Estimates, from a fitted model

compound | ML-estimated refractive index n
KNdSi2O6 (No. 19): 1.66
Rb2BeH4S2F4 (No. 136): 1.50
Sr2HN: 2.36
FeAg4(BrO)2: 2.38
Sb4PbO11: 2.09
CoHCl2: 1.82
NaBe2ScO3F2: 1.61
Cs2Be2S3O12: 1.52
Ni0.304Mg0.076Sr0.31Ba0.31F2: 1.49
sodium magnesium fluoride (Na2MgF4): 1.33
AgAs3PbS9: 2.94
sodium lithium aluminum bromide (Na3Li3Al2Br12): 1.70
CdSb2Sr2: 3.58
cesium copper iron fluoride (Cs2CuFeF7): 1.53
Ba2B4SO11: 1.63
K2Zn2(SeO4)3: 1.64